Compound	Symmetry	Theory	Remark	Result
CaMgS2	Fd-3m	ML-r2SCAN+rVV10, without spin-orbit coupling, averaged at 300 K, over all directions	-	average effective mass of holes 1.04 m0
Cu2MnP(110) slab	Fm-3m, No. 225	ML-r2SCAN meta-GGA	-	work function φ 4.51 eV
KI (100) on top of Ca4P2O (001)	-	ML-r2SCAN+rVV10 with HSE06 band edges	-	valence band lineup (KI measured from Ca4P2O) -2.15 eV
BaZn3S4	Cmcm, No. 63	ML-r2SCAN+rVV10	-	E_f -1.29 eV per atom
Rh (001)–TiB (101) (FeB structure) interface	-	ML-r2SCAN+rVV10	this method failed a lab check	separation work 5.30 J m-2
Bi(0001) on Li2O(110) (antifluorite structure)	-	ML-r2SCAN+rVV10	this method failed a lab check	separation work 0.35 J m-2
Ir3Al on amorphous Al2O3	-	ML-r2SCAN meta-GGA	a learned potential made the glass	unrelaxed work of separation 2.04 J m-2
La2ZnPuO6	P2_1/c, No. 14	ML-HSE06 hybrid DFT	-	high-frequency relative permittivity 4.44
amorphous P25Sb39Te36	-	ML-r2SCAN with HSE06's shift	a learned potential made the glass; this method failed a lab check	estimated Tauc optical gap 0.45 eV
amorphous SiO2/HfO2 with an oxide layer of 75% Ho and 25% Ta	-	ML-r2SCAN meta-GGA	a learned potential made the glass; this method failed a lab check; the HfO2 is largely crystalline	ΔVth -0.235 V
LiSeO3	P-1, No. 2	ML-r2SCAN+rVV10	without LO-TO splitting	highest Γ-point phonon frequency 931 cm⁻¹
BaSn0.25Ti0.75O3/LaGa0.5Sc0.5O3 heterojunction, strained to Ca0.5Pb0.5HfO3 (001)	-	an ML model of a dielectric-dependent hybrid + SOC	this method failed a lab check	valence band lineup (BaSn0.25Ti0.75O3 measured from LaGa0.5Sc0.5O3) 0.03 eV